Estimates, from a fitted model

ML-estimated Vickers hardness [GPa]
Na₁.₅₂Al₀.₉₈Si₀.₄₈Ga₀.₀₁₄ = 2.35
Ta0.93Re0.07 = 3.12
SiAl = 5.4
LaAgTe2 (P21/c) = 1.28
Zr₂SSb = 4.88
Al₄.₉₃Cu₇.₀₇Yb = 7.4
RbAg2AsO4 = 2.16
ReDyO₄Cl = 4.43